Compound, Symmetry, Method, VB spin-splitting coefficient α [eV Å]
C6H6ClO, Pnma, ML-r2SCAN+SOC, 0.000
C15H17BrO3Se, P-1, ML-r2SCAN+SOC, 0.000
Fr8Y4ScGa3At24, Fm-3m, ML-r2SCAN+SOC, 0.000
C32H32N2O3, C2, ML-r2SCAN+SOC, 0.013
C10H8CdN6Ge2, Cmce, ML-r2SCAN+SOC, 0.000
BrF3, Pnma, ML-r2SCAN+SOC, 0.000
Zn2HfO4, P4322, ML-r2SCAN+SOC, 0.092
PaTaO4F2, Pnma, ML-r2SCAN+SOC, 0.000
Li3Lu2Zn3TeAs3O14, Imm2, ML-r2SCAN+SOC, 0.096
K7RuSi8, Cm, ML-r2SCAN+SOC, 0.055
C13H16F3YO, P-1, ML-r2SCAN+SOC, 0.000
KSn2Br5, I4/mcm, ML-r2SCAN+SOC, 0.000
RbK3Ta4O12, Im-3m, ML-r2SCAN+SOC, 0.000
C14H7Cl2FSb2O3, P-1, ML-r2SCAN+SOC, 0.000
Cu2GeSe2Te, Cmc21, ML-r2SCAN+SOC, 0.654
Cu2ZrTeSe2, C2/m, ML-r2SCAN+SOC, 0.000
PtGeSe4, C2/m, ML-r2SCAN+SOC, 0.000
NaTbI4, C2/m, ML-r2SCAN+SOC, 0.000
BaSiS3, P21/c, ML-r2SCAN+SOC, 0.000
Rb2TeBr4, I4/mmm, ML-r2SCAN+SOC, 0.000
C12H16ClN, P21, ML-r2SCAN+SOC, 0.073
Ni2(SeO4)(OH)2, C2/c, ML-r2SCAN+SOC, 0.000
C8H15Cl6Ba2P, P21/m, ML-r2SCAN+SOC, 0.000
NaAlNiB12H15, P-1, ML-r2SCAN+SOC, 0.000